Estimates for ideal, clean interfaces

ML-r2SCAN+rVV10 run on Pm-3m CuAu3(111)/P21/c MoO2(010) junction finished: work of separation = 1 J/m²
ML-r2SCAN+rVV10 run on Cmmm Ta5B6(010)/P63/mcm Sc5Si3(10-10) junction finished: work of separation = 4.18 J/m²
ML-r2SCAN+rVV10 run on Pnma CaSc2O4(100) on I41/amd NbBO4(100) finished: work of separation = 1.22 J/m²
ML-r2SCAN+rVV10 run on Fd-3m Fe3O4(111)/P63/mmc Hf2S(0001) junction finished: work of separation = 3.25 J/m²
ML-r2SCAN+rVV10 run on Im-3m Na(110)/Pm-3n Nb3Au(100) junction finished: work of separation = 1.47 J/m²
ML-r2SCAN+rVV10 run on P63/mmc Tb(10-10) on P63mc GaN(11-20) (remark: this method failed a lab check: work of separation) finished: work of separation = 3.05 J/m²
ML-r2SCAN+rVV10 run on W(110)/IrO2(110) (remark: this method has passed no lab check, and failed one on pairs that react) finished: work of separation = 4.22 J/m²
ML-r2SCAN+rVV10 run on Fe(110)/CdF2(111) (remark: this method failed a lab check: a work of adhesion's change between two substrates) finished: work of separation = 1.24 J/m²
ML-r2SCAN+rVV10 run on Im-3m Ta(110)/R32 Ni3S2(01-12) junction finished: work of separation = 3.82 J/m²
ML-r2SCAN+rVV10 run on P-31m Ta2N(0001)/P63/mmc K3Sb(0001) junction (remark: this method failed a lab check: work of separation) finished: work of separation = 1.1 J/m²
ML-r2SCAN+rVV10 run on P-421c Pd4Se(100)/I4/mmm HfH2(101) junction finished: work of separation = 3.4 J/m²
ML-r2SCAN+rVV10 run on Ru(0001) on HfSi(210) (FeB structure) (remark: this method has passed no lab check, and failed one on pairs that react) finished: work of separation = 4.24 J/m²
ML-r2SCAN+rVV10 run on Pnma TiSi(110)/Pnma BaBr2(100) junction (remark: this method failed a lab check: work of separation) finished: work of separation = 0.68 J/m²
ML-r2SCAN+rVV10 run on P4/mmm FePt(001)/Pm-3m TiTc(100) junction finished: work of separation = 4.99 J/m²
ML-r2SCAN+rVV10 run on P63/mmc Hf(0001)/C2/m Pt3Si(10-1) junction finished: work of separation = 5.09 J/m²
ML-r2SCAN+rVV10 run on Pm-3m SrMg(100) on I4/mcm Zr2Si(001) finished: work of separation = 2.18 J/m²
ML-r2SCAN+rVV10 run on Pnma GdAlO3(100)/P2/c InTaO4(010) junction finished: work of separation = 1.82 J/m²
ML-r2SCAN+rVV10 run on I41/amd LuPO4(110)/P42/mnm MgTa2O6(100) junction finished: work of separation = 2 J/m²
ML-r2SCAN+rVV10 run on P63/mmc Pt2B(0001)/P-3m1 CaCd2As2(10-11) junction (remark: this method failed a lab check: work of separation) finished: work of separation = 1.84 J/m²
ML-r2SCAN+rVV10 run on Pm-3m YPt3(100)/Pm-3m LuPd(111) junction finished: work of separation = 4.2 J/m²
ML-r2SCAN+rVV10 run on R-3m RbErO2(10-14)/I-42d CuGaSe2(101) junction finished: work of separation = 0.65 J/m²
ML-r2SCAN+rVV10 run on P-3m1 Ti2O(01-11)/Fm-3m Au(100) junction finished: work of separation = 3.16 J/m²
ML-r2SCAN+rVV10 run on Im-3m Fe(110)/Pnma Ni2Ge(100) junction finished: work of separation = 3.7 J/m²
ML-r2SCAN+rVV10 run on P-4m2 InGaAs2(112) [zincblende (110)]/C2/m Al2O3(100) junction finished: work of separation = 0.32 J/m²
ML-r2SCAN+rVV10 run on Im-3m Nb(110) on I4/mmm Sr4As2O(101) (remark: this method failed a lab check: work of separation) finished: work of separation = 1.57 J/m²
ML-r2SCAN+rVV10 run on P63/mmc CuS(0001)/Cmmm Nb5B6(010) junction finished: work of separation = 3.8 J/m²
ML-r2SCAN+rVV10 run on Ba(110)/Al-terminated LiAlO2(101) (remark: this method failed a lab check: a work of adhesion's change between two substrates) finished: work of separation = 1.63 J/m²
ML-r2SCAN+rVV10 run on Pd(001) on BeO(10−10) (wurtzite structure) (remark: this method failed a lab check: a work of adhesion's change between two substrates) finished: work of separation = 0.9 J/m²
ML-r2SCAN+rVV10 run on I4/mcm Cr5B3(101) on P-6m2 ZrTe(10-10) finished: work of separation = 1.91 J/m²
ML-r2SCAN+rVV10 run on I4/mmm TaNi2(112)/P63/mmc LiO(10-12) junction (remark: this method failed a lab check: work of separation) finished: work of separation = 5.64 J/m²
ML-r2SCAN+rVV10 run on R-3m MgB9N(10-11) on P-3m1 La2O2S(0001) finished: work of separation = 1.81 J/m²
ML-r2SCAN+rVV10 run on P-6m2 NbN(10-10)/Pnma CoB(110) junction finished: work of separation = 2.92 J/m²